HfS$_2$ monolayer contacted by Ti(10$\bar{1}$1)
functional: ML-r²SCAN+rVV10 with HSE06 band edges
remark: this method failed a lab check
Schottky barrier to the conduction band: 0.54 eV

Sr2HCl2F (space group P-4m2)
functional: ML-DFT-HSE06
estimated band gap: 5.68 eV

La4Ga3Si (space group Pmm2)
functional: ML-r²SCAN, quasi-harmonic to first order
α$_V$/3 at 300 K (r2SCAN): 11.6 ppm/K

hexagonal LaHSiSe$_3$ (space group P$\bar{6}$2c, hexagonal), (10$\bar{1}$0) face
functional: ML-DFT-r2SCAN
ionization potential: 5.73 eV

rhombohedral MgTiO$_3$(0001) with a cubic HfMo$_2$(111) overlayer
functional: ML-r²SCAN+rVV10 with HSE06 band edges
remark: this method failed a lab check
Schottky barrier to the conduction band: 0.58 eV

orthorhombic Cr$_4$Ga$_{13}$Si$_4$ (space group Cmmm, orthorhombic)
functional: ML-DFT-r2SCAN
remark: without LO-TO splitting
highest phonon wavenumber at q = 0 (without LO–TO splitting): 413 cm^-1

Pd(001) in contact with Al$_2$O$_3$(100) (β-gallia type)
functional: ML-r²SCAN+rVV10
remark: this method failed a lab check
interface separation energy: 0.84 J/m2

VIr$_3$ on an InGaP$_2$(001) substrate
functional: ML-DFT-r2SCAN
areal energy density of the interface: 0.78 J/m2

tetragonal Sr$_5$AgGa$_2$ (space group I4/mcm, tetragonal), (112) face
functional: ML-DFT-r2SCAN
workfunction: 2.41 eV

Ti2Pd3 on GaN(000-1)
functional: ML-r²SCAN with HSE06 band edges
remark: this method failed a lab check
Schottky barrier to the conduction band: 0.85 eV

ThW2O8 (space group P213), W on Th's site
functional: ML-r²SCAN with HSE06 band edges
remark: further charges may be stable
ε(+/0) − E$_v$: 3.54 eV

interface of Ba$_{0.5}$Sr$_{0.5}$ZrO$_3$ with SrZrO$_3$ grown on BaSnO$_3$(001)
functional: an ML model of a dielectric-dependent hybrid with spin–orbit coupling
remark: this method failed a lab check
valence band offset ΔE$_v$ (positive if lower in SrZrO$_3$): 0.07 eV

tetragonal MgSc$_4$N$_4$ (space group I4/mmm, tetragonal)
functional: ML-r²SCAN, from the Fermi surface
mean free-carrier plasma frequency ω$_{pl}$: 3.14 eV

MnC6O6N2H6Se2F6 (space group P-1)
functional: ML-r²SCAN+U+rVV10
electron effective mass: 6.3 m_e

glassy Y$_2$O$_3$-Al$_2$O$_3$-HfO$_2$ (21.4 mol% HfO$_2$ and 18.7 mol% Al$_2$O$_3$, balance Y$_2$O$_3$)
functional: ML-r²SCAN with HSE06's shift
remark: a learned potential made the glass; this method failed a lab check
estimated E$_{Tauc}$: 5.50 eV

R-3c AlF3(10-14) on P-4m2 AlGaAs2(001) [zincblende (100)]
functional: ML-r²SCAN+rVV10 with HSE06 band edges
valence band offset ΔE$_v$ (positive if lower in AlGaAs$_2$): -7.25 eV

P63/mmc Ti2GaN(0001) on I4/m Hf5Te4(110)
functional: ML-r²SCAN+rVV10
remark: this method failed a lab check
work of separation per unit area: 2.48 J/m2

hexagonal Ti$_2$GaN(0001)/cubic BP(110) stack
functional: ML-r²SCAN+rVV10
remark: this method failed a lab check
work of separation per unit area: 4.24 J/m2

crystalline TaHf on an a-ZrO$_2$ substrate
functional: ML-DFT-r2SCAN
remark: a learned potential made the glass
unrelaxed W$_{sep}$: 4.25 J/m2

glassy Ca$_{0.6}$Mg$_{0.29}$Y$_{0.11}$O$_{0.39}$N$_{0.44}$
functional: ML-r²SCAN+rVV10
remark: a learned potential made the glass
Young modulus: 73 GPa

Nd3Ga5O12 (space group Ia-3d)
functional: ML-r²SCANh
clamped-ion dielectric permittivity ε(∞): 3.78

monoclinic Zn$_2$Al$_2$S$_5$ (space group P2$_1$, monoclinic)
functional: ML-DFT-r2SCAN
estimated band gap: 3.60 eV

I41/a BaWO4(001) on I-42d ZnSnAs2(110)
functional: ML-r²SCAN+rVV10
remark: this method failed a lab check
work of separation per unit area: 0.53 J/m2

orthorhombic Cd$_2$Au$_2$S$_3$ (space group F222, orthorhombic), (031) face
functional: ML-DFT-r2SCAN
ionization potential: 5.86 eV

α-In$_2$Se$_3$ monolayer (octahedral In down) contacted by RhTe$_2$
functional: ML-r²SCAN+rVV10 with HSE06 band edges
remark: this method failed a lab check
Schottky barrier to the conduction band: -0.15 eV

I4/mmm Cs2HgO2(110) on Fmmm Cs2P3(111), fit 2
functional: ML-r²SCAN+rVV10 with HSE06 band edges
valence band offset ΔE$_v$ (positive if lower in Cs$_2$P$_3$): -2.02 eV

triclinic Si$_3$Ag$_8$GeTe$_4$S$_8$ (space group P$\bar{1}$, triclinic)
functional: ML-r²SCAN+rVV10
remark: without LO-TO splitting
highest phonon wavenumber at q = 0 (without LO–TO splitting): 547 cm^-1

tetragonal LaAsSe$_4$ (space group I4$_1$/a, tetragonal), (101) face, from the bulk band edges
functional: ML-DFT-HSE06
ionization potential: 5.62 eV

non-crystalline Fe$_{0.5}$Co$_{0.25}$B$_{0.25}$
functional: ML-DFT-r2SCAN
remark: a learned potential made the glass
mass density (ρ): 7.56 g/cm³

monoclinic C$_3$H$_8$ClNO$_4$ (space group P2$_1$/c, monoclinic)
functional: ML-r²SCAN+rVV10
E$_f$: -0.43 eV atom⁻¹

Ni5Ga3 on O-terminated diamond(110)
functional: ML-r²SCAN with HSE06 band edges
remark: this method failed a lab check
Schottky barrier to the conduction band: 3.70 eV

C14H18O12S2Zn (space group P-1)
functional: ML-r²SCAN+rVV10
estimated band gap: 2.83 eV